Estimates for ideal, clean interfaces

- InAs(110) covered by TmNiSb(110): ML-estimated r2SCAN+rVV10 interface separation energy 1.85 J/m2
- Ba2Nb5O9(001) covered by NbGe2(10-10): ML-estimated r2SCAN+rVV10 interface separation energy 1.69 J/m2
- Cmcm TiSi2(010) on Im-3m V(111): ML-estimated r2SCAN+rVV10 interface separation energy 5.03 J/m2
- RbHoS2(0001) covered by HfTe5(010): ML-estimated r2SCAN+rVV10 (remark: this method failed a lab check: work of separation) interface separation energy 0.33 J/m2
- Bi4Se3(0001) covered by LiPd(0001): ML-estimated r2SCAN+rVV10 interface separation energy 1.45 J/m2
- R-3c NaNO3(10-14) on Fm-3m KF(100): ML-estimated r2SCAN+rVV10 interface separation energy 0.2 J/m2
- Ga(010) in contact with PtCoO2(11−20): ML-estimated r2SCAN+rVV10 (remark: this method has passed no lab check, and failed one on pairs that react) work of interfacial separation per unit area 2.54 J/m2
- Ti(10-10) covered by Ir(111): ML-estimated r2SCAN+rVV10 interface separation energy 6.17 J/m2
- LaCuO2(01-12) covered by PtAs2(100): ML-estimated r2SCAN+rVV10 interface separation energy 0.95 J/m2
- AgCuS(001) covered by YOF(0001): ML-estimated r2SCAN+rVV10 interface separation energy 0.46 J/m2
- Im-3m Ta(110) on C2/m Y2Si2O7(010): ML-estimated r2SCAN+rVV10 (remark: this method failed a lab check: work of separation) interface separation energy 1.39 J/m2
- R-3m PtCoO2(0001) on I4/mmm Pt2Si(100): ML-estimated r2SCAN+rVV10 interface separation energy 4.75 J/m2
- CdO(100) covered by VNi3(001): ML-estimated r2SCAN+rVV10 (remark: this method failed a lab check: work of separation) interface separation energy 3.69 J/m2
- Pm-3m PrMg(100) on Pm-3m CoGa(110): ML-estimated r2SCAN+rVV10 interface separation energy 2.72 J/m2
- ZrW2(100) covered by WC(10-11): ML-estimated r2SCAN+rVV10 interface separation energy 4.98 J/m2
- Ta4AlC3(0001) covered by Ta(100): ML-estimated r2SCAN+rVV10 interface separation energy 4.4 J/m2